Machine-learning estimates, not calculations

MgV₂O₆(001)/AgTaF₆(110)
functional: estimated r²SCAN+rVV10
work of separation: 0.55 J/m²

Co₂Si(101)/WS₂(0001)
functional: estimated r²SCAN+rVV10
remark: this method failed a lab check: work of separation
work of separation: 1.42 J/m²